Approximate values from a learned model for known or invented materials (not calculations).

Task: estimate the ML-DD-RSH-CAM result for Si_Ga in tetragonal Sr2GaTaO6 (strontium gallium tantalate) (I4/m) (remark: further charges may be stable).
Answer: transition level above valence band (+1/0) 5.90 eV

Task: estimate the ML-r2SCAN with HSE06 band edges result for Al on Mg's site in Mg2TaN3 (C2/m) (remark: further charges may be stable).
Answer: transition level above valence band (+1/0) 2.12 eV

Q: What does ML-DD-RSH-CAM give for Sb_Ga in hexagonal GaN (gallium(III) nitride) (P63mc) (remark: further charges may be stable)?
A: The transition level above valence band (+1/0) is 3.10 eV.

Task: estimate the ML-r2SCAN with HSE06 band edges result for Zr_Pr in monoclinic LiPrO2 (P21/c) (remark: further charges may be stable; 4f levels left out).
Answer: transition level above valence band (+1/0) 4.24 eV

Task: estimate the ML-r2SCAN with HSE06 band edges result for O vacancy in RaCa(CO3)2 (P21/m) (remark: further charges may be stable).
Answer: transition level above valence band (+1/0) 2.45 eV

Q: What does ML-hybrid DFT (HSE06) give for Sn_In in tetragonal In3AlSb4 (I-42m) (remark: further charges may be stable)?
A: The transition level above valence band (+1/0) is 0.85 eV.

Q: What does ML-hybrid DFT (HSE06) give for Si on C's site in MgAl2C2 (P-3m1) (remark: further charges may be stable)?
A: The transition level above valence band (+1/0) is 0.27 eV.

Q: What does ML-r2SCAN+rVV10 with HSE06 band edges give for S_Dy in hexagonal DyTa3S6 (P6322) (remark: further charges may be stable; 4f levels left out)?
A: The transition level above valence band (+1/0) is 0.01 eV.

Q: What does ML-hybrid DFT (HSE06) give for F_O in cubic Rb2Cu6AuO6 (I4132) (remark: further charges may be stable)?
A: The transition level above valence band (+1/0) is 1.07 eV.

Task: estimate the ML-hybrid DFT (HSE06) result for H_i in monoclinic BaWO4 (barium tungsten oxide) (P21/c) (remark: further charges may be stable).
Answer: transition level above valence band (+1/0) 3.93 eV

Task: estimate the ML-r2SCAN with HSE06 band edges result for Co_i in monoclinic CoZn3O4 (Cm) (remark: further charges may be stable).
Answer: transition level above valence band (+1/0) 2.17 eV

Q: What does ML-DD-RSH-CAM give for Nb on Y's site in YNbO4 (I41/a) (remark: further charges may be stable)?
A: The transition level above valence band (+1/0) is 4.85 eV.